Machine-learning estimates, not calculations

Formula  Theory  Remark  W_sep [J/m²]
P4/mmm TaRu(101)/Cmcm TaB(010)  ML-r2SCAN+rVV10  -  5.47
Fm-3m NiSi2(111)/Immm Na2PtO2(001)  ML-r2SCAN+rVV10  this method failed a lab check: work of separation  0.59
P63/mmc WB2(0001)/Fm-3m Co(111)  ML-r2SCAN+rVV10  -  5.4
Pm-3m Ni3Ge(100)/Fm-3m Rh(111)  ML-r2SCAN+rVV10  -  5
Cmcm Gd3NbO7(100)/P63/mmc LiO(11-20)  ML-r2SCAN+rVV10  -  1.62
I4/mmm TaNi2(001)/Fm-3m VN(100)  ML-r2SCAN+rVV10  -  3.09
Pm-3m YPt3(100)/I41/amd ScPO4(110)  ML-r2SCAN+rVV10  this method failed a lab check: work of separation  0.94
R-3m RbHoS2(0001)/P-3m1 SnSe2(0001)  ML-r2SCAN+rVV10  -  0.34
P63/mmc CuS(0001)/Fd-3m Bi2Ru2O7(111)  ML-r2SCAN+rVV10  -  1.73
Fm-3m Co2FeAl(110)/I4/mcm Cr5B3(001)  ML-r2SCAN+rVV10  -  5.26
Cmcm ScGe2(021)/P-62m CaP(10-10)  ML-r2SCAN+rVV10  this method failed a lab check: work of separation  1.58
Pt(001) on Hf-ended SrHfO3(101) (orthorhombic perovskite structure)  ML-r2SCAN+rVV10  this method failed a lab check: a work of adhesion's change between two substrates  1.75
F-43m ZnTe(100)/Fm-3m MgO(100)  ML-r2SCAN+rVV10  -  0.56
R-3m BaSiF6(11-20)/P-3m1 Pd3P2S8(0001)  ML-r2SCAN+rVV10  -  0.12
Pm-3m ZrRu(110)/P42/mnm SnO2(100)  ML-r2SCAN+rVV10  this method failed a lab check: work of separation  4.44
Fd-3m Ti2C(100)/Fm-3m Al(110)  ML-r2SCAN+rVV10  -  2.68